SnNiMn(210) slab [Pnma]; an ML model of the study of adsorption in HSE06+D4 (starting from r²SCAN+rVV10's structures); adsorption energy of H by HSE06+D4 -0.7 eV
cubic MgO(100)/tetragonal Cu₂ZnSnS₄(100) junction; ML-r²SCAN+rVV10 with HSE06 band edges; valence offset (film less substrate) -0.2 eV
In2GaAlN4 [I-4]; ML-HSEsol; estimated band gap 2.1 eV
amorphous silicon aluminum phosphorus oxide (Si₀.₄₉Al₀.₂₇P₀.₂₄O₁.₉₈₅); ML-r²SCAN+rVV10 (remark: a learned potential made the glass); Young's modulus 67 GPa
BaSr2Ag [Pnma]; ML-r2SCAN meta-GGA; formation energy -0.1 eV/atom
Cu7Sn3O12 [Cm]; ML-r²SCAN+U; bulk modulus 129 GPa
Sr2Pa2O5Se2 [I4/mmm]; ML-r2SCAN meta-GGA; formation energy -3.3 eV/atom
SrLi₂S₂ [Pnma], Co_Li defect; ML-r²SCAN+rVV10 with HSE06 band edges (remark: further charges may be stable); transition level above valence band (0/-1) 3.5 eV